Calculated results with some random noise added

Compound, Space group, System, Theory, Remark, Result
cubic tantalum carbide, No. 225, "V_Ta-mediated Mg_Ta diffusion, rock-salt", approximate r2SCAN, "The lowest form has the vacancy as far from the guest as the definition allows, so they may repel, and be kept together only by the definition", three-dimensional migration energy 5 eV
monoclinic alumina, No. 12, "Au hopping between interstitial positions, θ-phase, charge state +1", approximate HSE06, -, migration energy barrier along the [0 1 0] direction 0.27 eV